{"formula": "amorphous Al69N24Ba7 oxide", "xc": "ML-r2SCAN", "remark": "a learned potential made the glass", "dielectric constant κ (static)": 9}
{"formula": "glassy W0.09As0.17Te0.16Se0.58", "xc": "ML-r2SCAN", "remark": "a learned potential made the glass", "dielectric constant κ (static)": 14}